Approximate values from a learned model for materials that may not exist.

Crystal  Symmetry  Method  Remark  Result
CsMg6Zn14Ga4Cu7  P4/mmm  ML-r2SCAN meta-GGA  -  rigidity modulus 27.5 GPa
interface of Ga0.75Al0.25N with Al0.625In0.375N (substrate: Al0.25Ga0.75N(0001))  -  ML-HSE06 + spin-orbit coupling  this method failed a lab check  CBM of In0.375Al0.625N relative to Al0.25Ga0.75N -0.72 eV
ZrNiGa2  I4mm, #107  ML-r2SCAN meta-GGA  -  compression modulus 141 GPa
LaCoGe  P4/nmm, #129  ML-r2SCAN meta-GGA  -  average linear thermal expansion coefficient at 300 K 12.0 ×10⁻⁶ K⁻¹
a-AlHfSrScON (15.9 at.% Al, 13.1 at.% Hf, 8.9 at.% Sr, 8.9 at.% Sc, 15.4 at.% O and 37.8 at.% N)  -  ML-r2SCAN+rVV10  a learned potential made the glass  E 129 GPa
TiCoIr2Al2  P3m1  ML-r2SCAN, from the Fermi surface  -  average unscreened plasma frequency 3.00 eV
CuAl2-type FeSn2 (110)/cubic CaTe (100)  -  ML-r2SCAN+rVV10  this method failed a lab check  W_sep 0.58 J m⁻²
Zr5Ru6Sn  P4/mmm, #123  ML-r2SCAN meta-GGA  -  plasma energy ħω_p 2.56 eV